Estimates, from a fitted model

# ML-estimated band gap [eV]; ML-estimated formation enthalpy [eV/atom]; ML-estimated volume per atom [Å³ per atom]
CdPrAsO: 1.70, -1.9, 20.2
K4Mg(SiSe3)2 (C2, monoclinic): 2.96, -1.2, 28.5
V0.94Nb0.06AsO4 (Cmcm): 1.86, -1.9, 12.32
Cr(NCCl)2 (C2/m, monoclinic): 2.81, -0.24, 19.07
Na2V2H2O7: 2.98, -2.0, 12.09
CsGd3H10: 2.99, -0.56, 13.65
Ba2Y6H4S13: 2.80, -1.9, 21.3
Al0.9In0.1N: 4.96, -1.5, 10.90
RbCe2CuSe4: 1.55, -1.8, 28.3
Na2Si2Se5: 2.93, -0.9, 26.5
BaLaCsTe3: 2.48, -1.7, 43.3
Na2MnSn3Se8: 1.49, -0.68, 27.6
Sn2SbS1.9Se0.1I3 (Cmcm, orthorhombic): 1.58, -0.40, 32.9
Rb2Zn(GeSe3)2: 2.16, -0.8, 29.3
Mg0.276Ga2Sn0.644Ge4: 0.63, -0.04, 21.2
ZnS0.14Se0.86: 2.68, -0.9, 22.3